Machine-learning estimates (not first-principles results):

At the ML-DFT (r2SCAN) level, hexagonal Nb2NP (P63/mmc, #194) shows a ħω_p of 4.72 eV.

According to ML-DFT (r2SCAN), monoclinic U4Co4GaAl (P2/m, #10) has a ħω_p of 2.01 eV.

According to ML-DFT (r2SCAN), orthorhombic Mg2Rh3Te (Cmmm, #65) has a ħω_p of 3.75 eV.

At the ML-DFT (r2SCAN) level, orthorhombic La2Ag2Al3 (Cmcm, #63) shows a ħω_p of 2.60 eV.

At the ML-DFT (r2SCAN) level, orthorhombic ordered PtIn0.5Al0.5 (Pmmm, #47) shows a ħω_p of 6.87 eV.

At the ML-DFT (r2SCAN) level, tetragonal TaNb3In2Mo2 (P42/nnm, #134) shows a ħω_p of 3.33 eV.

At the ML-DFT (r2SCAN) level, tetragonal TaNbCrFe (P4mm, #99) shows a ħω_p of 4.39 eV.

At the ML-DFT (r2SCAN) level, orthorhombic LaNi2Au4 (Immm, #71) shows a ħω_p of 3.64 eV.

According to ML-DFT (r2SCAN), ZrRh6Al5 (Cmmm) has a ħω_p of 3.84 eV.

According to ML-DFT (r2SCAN), tetragonal CsAuTlIn3 (P4/mmm, #123) has a ħω_p of 4.36 eV.

At the ML-DFT (r2SCAN) level, orthorhombic PdZn5 (Pmma, #51) shows a ħω_p of 7.46 eV.

At the ML-DFT (r2SCAN) level, tetragonal SmNiBC (P4/nmm, #129) shows a ħω_p of 3.18 eV.

At the ML-DFT (r2SCAN) level, monoclinic La2CuSi2 (C2/m, #12) shows a ħω_p of 1.86 eV.

At the ML-r2SCAN+rVV10 level, monoclinic La6FeBi2 (C2/m, #12) shows a ħω_p of 2.04 eV.

According to ML-DFT (r2SCAN), Nb3B2IrRh (R3m) has a ħω_p of 3.43 eV.

According to ML-DFT (r2SCAN), Hf3Nb3Zn2Rh8 (P4/mmm) has a ħω_p of 4.48 eV.